Machine-learning estimates, not calculations

Calculations on a C interstitial adjacent to a Na interstitial in α-quartz SiO2 [P3221, No. 154] with ML-DFT-HSE06 (remark: shallow levels aren't counted) yield a (0/-) defect level above the top of the valence band of 4.47 eV.
Calculations on Na on the Ga site adjacent to Nb on the Ga site in beta-Ga2O3 with estimated DFT-HSE06 (remark: shallow levels aren't counted) yield a (+/0) defect level above the top of the valence band of 0.75 eV.
With ML-predicted DFT-HSE06, we obtain for Nb on the Hf site adjacent to W on the Hf site in monoclinic HfO2 (remark: shallow levels aren't counted) a (2+/+) defect level above the top of the valence band of 3.3 eV.
Calculations on C on Ce's site next to Sc on Ce's site in ceria (CeO2) [Fm-3m] with estimated DFT-HSE06 (remark: shallow levels aren't counted) yield a (3+/2+) defect level above the top of the valence band of 0.66 eV.
With ML-DFT-HSE06, we obtain for Na on Si's site next to interstitial Fe in diamond cubic Si [Fd-3m] (remark: shallow levels aren't counted) a (+/0) defect level above the top of the valence band of 0.38 eV.
Calculations on F on the O site adjacent to N on the O site in antiferrodistortive SrTiO3 with ML-predicted DFT-HSE06 (remark: shallow levels aren't counted) yield a (6+/5+) defect level above the top of the valence band of 1.06 eV.
With surrogate DFT-HSE06, we obtain for Ge on the Al site adjacent to a F interstitial in rhombohedral LaAlO3 [R-3c, No. 167] (remark: shallow levels aren't counted) a (+/0) defect level above the top of the valence band of 0.7 eV.
Calculations on Ge on the In site adjacent to a Mn interstitial in InP with ML-predicted DFT-HSE06 (remark: shallow levels aren't counted) yield a (+/0) defect level above the top of the valence band of 1.3 eV.
With ML-DFT-HSE06, we obtain for As on the O site adjacent to an O interstitial in HfZrO4 [Pc, No. 7] (ordered alloy) (remark: shallow levels aren't counted) a (3+/+) defect level above the top of the valence band of 2.41 eV.
With ML-DFT-HSE06, we obtain for In on the C site adjacent to a Si-on-C antisite in 4H-SiC (remark: shallow levels aren't counted) a (3+/2+) defect level above the top of the valence band of 0.23 eV.
With surrogate DFT-HSE06, we obtain for B on a lattice site adjacent to a Be interstitial in cubic diamond (C) (remark: shallow levels aren't counted) a (+/0) defect level above the top of the valence band of 0.2 eV.
With estimated DFT-HSE06, we obtain for Sc on the Hf site adjacent to Sc on the Hf site in zircon-type HfSiO4 (remark: shallow levels aren't counted) a (-/2-) defect level above the top of the valence band of 0.95 eV.
With ML-predicted DFT-HSE06, we obtain for C on the Zr site adjacent to Sn on the Zr site in monoclinic ZrO2 (remark: shallow levels aren't counted) a (+/0) defect level above the top of the valence band of 0.87 eV.
Calculations on N on O's site next to Y on Sn's site in rutile SnO2 [P42/mnm] with ML-DFT-HSE06 (remark: shallow levels aren't counted) yield a (3+/+) defect level above the top of the valence band of 1.25 eV.
With ML-predicted DFT-HSE06, we obtain for Ca on the Si site adjacent to a N vacancy in Si2N2O [Cmc21, No. 36] (remark: shallow levels aren't counted) a (+/0) defect level above the top of the valence band of 1.53 eV.
With surrogate DFT-HSE06, we obtain for Be on Ga's site next to Sr on Ga's site in zinc-blende GaAs [F-43m] (remark: shallow levels aren't counted) a (0/-) defect level above the top of the valence band of 0.26 eV.
With ML-estimated DFT-HSE06, we obtain for F on the O site adjacent to a Ni interstitial in bixbyite Y2O3 (remark: shallow levels aren't counted) a (-/2-) defect level above the top of the valence band of 5.55 eV.
Calculations on interstitial K next to interstitial Li in beta-Si3N4 [P63/m] with estimated DFT-HSE06 (remark: shallow levels aren't counted) yield a (2+/0) defect level above the top of the valence band of 3.73 eV.
Calculations on Fe on Ga's site next to La on Ga's site in wurtzite GaN [P63mc] with ML-estimated DFT-HSE06 (remark: shallow levels aren't counted) yield a (0/-) defect level above the top of the valence band of 2.7 eV.
Calculations on Re on Ti's site next to interstitial F in rutile TiO2 [P42/mnm] with surrogate DFT-HSE06 (remark: shallow levels aren't counted) yield a (+/0) defect level above the top of the valence band of 2.5 eV.
With ML-estimated DFT-HSE06, we obtain for Na on the Al site adjacent to Y on the Al site in AlN (remark: shallow levels aren't counted) a (+/0) defect level above the top of the valence band of 0.5 eV.
Calculations on Nb on the Al site adjacent to an O vacancy in theta-Al2O3 with ML-estimated DFT-HSE06 (remark: shallow levels aren't counted) yield a (4+/2+) defect level above the top of the valence band of 2.15 eV.
With ML-DFT-HSE06, we obtain for Y on the Sc site adjacent to a Cl interstitial in cubic Sc2O3 [Ia-3, No. 206] (remark: shallow levels aren't counted) a (0/-) defect level above the top of the valence band of 3.85 eV.
With surrogate DFT-HSE06, we obtain for Mo on the B site adjacent to Sb on the B site in zinc-blende BN (remark: shallow levels aren't counted) a (2+/+) defect level above the top of the valence band of 3 eV.